Estimated by a model fitted to DFT

Compound & Method & Remark & Work of interfacial separation [J/m2] \\
\hline
Pm-3m RbCaF3(110) on I-42d CuInTe2(110) & surrogate r2SCAN+rVV10 & - & 0.64 \\
Cd(10-10)/NbRh3(100) interface & surrogate r2SCAN+rVV10 & - & 3.28 \\
ZrNi3(10-11)/TiGe2(111) interface & surrogate r2SCAN+rVV10 & - & 3.73 \\
InS(010)/BeO(10-10) interface & surrogate r2SCAN+rVV10 & - & 0.9 \\
Fd-3m LiGa(110) on Cmcm HfSi2(010) & surrogate r2SCAN+rVV10 & - & 2.31 \\
hexagonal MoS2(0001)/La2Si2O7(011) interface & surrogate r2SCAN+rVV10 & - & 0.33 \\
fcc Co(110)/TiSb2(101) interface & surrogate r2SCAN+rVV10 & - & 3.2 \\
Hf(0001)/CoPt(001) interface & surrogate r2SCAN+rVV10 & - & 5.79 \\
Fm-3m Ag(110) on Pm-3m MgAu(111) & surrogate r2SCAN+rVV10 & - & 2.16 \\
NiB(111)/hexagonal NbN(10-10) interface & surrogate r2SCAN+rVV10 & - & 1.98 \\
Im-3m Fe(110) on Fm-3m Li2Te(110) & surrogate r2SCAN+rVV10 & this method failed a lab check: work of separation & 1.1 \\
SrNb4O6(001)/NiMnSb(100) interface & surrogate r2SCAN+rVV10 & - & 2.25 \\
Cu(100)/SrHCl(001) interface & surrogate r2SCAN+rVV10 & this method failed a lab check: work of separation & 0.45 \\
Fm-3m NiSi2(111) on Immm Nb3B4(001) & surrogate r2SCAN+rVV10 & - & 3.97 \\
Ta2AlC(0001)/YRh2(111) interface & surrogate r2SCAN+rVV10 & - & 4.13 \\
La2BiO2(101)/LaSb5O12(10-14) interface & surrogate r2SCAN+rVV10 & this method failed a lab check: work of separation & 1.99 \\